ML-r2SCAN predicts that Ga5AlSn (P4/mmm) has an interband ε2 (5 eV) of 1.5.

ML-r2SCAN gives Zr3Pt2PdGa3 (P-62m) an interband ε2 (5 eV) of 11.

ML-r2SCAN gives Ba2IrZn2Ga (Ibam) an interband ε2 (5 eV) of 4.2.

ML-r2SCAN gives YAgGa2Al (I-4m2) an interband ε2 (5 eV) of 8.0.

ML-r2SCAN predicts that Y3Al3Zn (Immm) has an interband ε2 (5 eV) of 9.

ML-r2SCAN predicts that Sc2ZrPt6 (C2/m) has an interband ε2 (5 eV) of 12.

ML-r2SCAN gives Tb10Te18Pd5Se12 (Pbam) an interband ε2 (5 eV) of 9.

ML-r2SCAN predicts that Ca3ErIn2Au9 (Immm) has an interband ε2 (5 eV) of 5.5.

ML-r2SCAN gives Ti8NbVGa10 (P1) an interband ε2 (5 eV) of 12.

ML-r2SCAN predicts that ordered MgZnGe0.5Si0.5 (P-6m2) has an interband ε2 (5 eV) of 5.9.

ML-r2SCAN predicts that CaLa14Sc (P4/mmm) has an interband ε2 (5 eV) of 2.8.

ML-r2SCAN predicts that PdIrCu (P4/nmm) has an interband ε2 (5 eV) of 5.3.

ML-r2SCAN predicts that Y4IrCu2Ga (R-3m) has an interband ε2 (5 eV) of 9.

ML-r2SCAN gives Ta4NiC4 (I4/m) an interband ε2 (5 eV) of 10.

ML-r2SCAN predicts that Ni2RuGe (P4/mmm) has an interband ε2 (5 eV) of 8.2.

ML-r2SCAN predicts that Y4PBS2 (P2/m) has an interband ε2 (5 eV) of 6.6.